compound, space group, case, method, remark, predicted band gap at the surface [eV]
rhombohedral F6IrSr (11-26), R-3, -, ML-r2SCAN, -, 0.37
KAlBr4, R3c, (11-20) surface, ML-r²SCAN+rVV10, -, 4.96
monoclinic Sr2NiMoO6 (strontium nickel molybdate), P21/c, (010)-oriented surface, ML-r²SCAN+U, -, 2.05
Ge2Zn2TeSe3, C2, (101) surface, ML-r²SCAN+rVV10, -, 0.93
Ag2HgGeS4, I-42m, (101) surface, ML-r2SCAN, -, 0.54
cubic Mg2SiO4 (magnesium orthosilicate), Fd-3m, (110)-oriented surface, ML-r²SCAN+U, -, 3.69
monoclinic HfMg2O4 (011), P2, -, ML-r2SCAN, -, 4.11
Ca2TiAl2O7, P-421m, (110) surface, ML-r²SCAN+U, -, 4.04
monoclinic CaGeO8P2 (001), C2/m, -, ML-r2SCAN, -, 4.29
orthorhombic BaBi2Ge4S6 (001), Pbca, -, ML-r2SCAN, -, 1.39
orthorhombic LiClO3 (lithium chlorate), Pna21, (100)-oriented surface, ML-r2SCAN, -, 6.03
orthorhombic FrRbS2 (110), Imm2, -, ML-r²SCAN+rVV10, -, 1.70
monoclinic Cu2Nd4O7 (001), C2/m, -, ML-r2SCAN, 4f levels left out, 2.11
monoclinic BaCa4O19Sr2U4 (001), P2, -, ML-r2SCAN, -, 2.22
hexagonal InNaS4Y2 (11-20), P-6m2, -, ML-r²SCAN+rVV10, -, 1.63
tetragonal ZnGeAs2 (zinc germanium arsenide), I-42d, (001)-oriented surface, ML-r²SCAN+rVV10, -, 0.55
K3LiMo2O8, P-3m1, (01-13) surface, ML-r2SCAN, -, 4.70
monoclinic N2O4Sn (11-1), C2/c, -, ML-r²SCAN+rVV10, -, 2.26
monoclinic ClMoO4Sc (111), C2/m, -, ML-r2SCAN, -, 3.01
hexagonal NSe (0001), P63/mmc, -, ML-r²SCAN+rVV10, -, 1.01
Ba3Ga3N5, C2/c, (001) surface, ML-r2SCAN, -, 0.96
Sr3TiGe2O9, P-3m1, (10-10) surface, ML-r2SCAN, -, 2.62
monoclinic Bi3S6Y (001), P21/m, -, ML-r²SCAN+rVV10, -, 1.39
orthorhombic BrGdS2Sr (101), Cmcm, -, ML-r2SCAN, -, 2.17